Crystal; Space group; System; Functional; Remark; Result
(131) Ca₅As₄P₄ surface; C2/m; from the bulk band edges; ML-HSE06; -; ionisation energy 4.6 eV
V-terminated V₃Si(001) covered by Re(0001); -; -; ML-r2SCAN+rVV10; this method failed a lab check; work of separation W_sep 4.9 J/m²
MgSe/Al₀.₁₈₇₅Ga₀.₈₁₂₅Sb heterojunction on Hg₀.₅Cd₀.₅S(001); -; -; ML-HSE06 + spin-orbit coupling; this method failed a lab check; electron barrier from the first layer into the second layer 0.0 eV
Pr₁₁Y₅O₂₄; C2; -; ML-r2SCAN; -; elastic shear modulus 54 GPa